Compound	Symmetry	Case	Method	Remark	Result
Ti3Sb/CdSe(10-10)	-	-	ML-DFT-r2SCAN	-	interfacial energy -0.26 J m⁻²
amorphous 54.3SnO2·22.5Ga2O3·9.9In2O3·13.2ZnO	-	-	ML-DFT-r2SCAN	a learned potential made the glass	DC dielectric constant 14.0
a-Ta14Sb12Te6Se68	-	-	ML-r2SCAN with HSE06's shift	a learned potential made the glass; this method failed a lab check	predicted E_Tauc 1.33 eV
junction between MgxZn1−xO (x = 0.0625) and GaN, pseudomorphic on ZnO(10−10)	-	-	ML-HSE06 + spin-orbit coupling	this method failed a lab check	CBM of GaN relative to Mg0.0625Zn0.9375O 0.20 eV
Fe4MnTi2YbSi3(201) surface	C2	-	ML-DFT-r2SCAN	-	work function 3.67 eV
tetragonal YPO4(110) with a cubic Co2MnSi(111) overlayer	-	-	ML-r2SCAN+rVV10	this method failed a lab check	interfacial work of separation 1.14 J m⁻²
Cr	Im-3m	dilute Y solute	ML-DFT-r2SCAN	-	E_sol relative to the pure solute element 3.23 eV
amorphous 76.5SiO2·21.6Y2O3·1.9Al2O3	-	-	ML-r2SCAN+rVV10	a learned potential made the glass	energy of formation ΔEf -3.29 eV per atom